Machine-learning estimates, not calculations

{"compound": "In2O3", "system": "interstitial Cd in charge state +2, bixbyite", "method": "ML-estimated r2SCAN", "migration barrier [eV]": 0.76}
{"compound": "ferroelectric orthorhombic HfO2", "system": "Ta on Hf's site next to W on Hf's site", "method": "ML-estimated HSE06", "neutral binding energy [eV]": 0.24}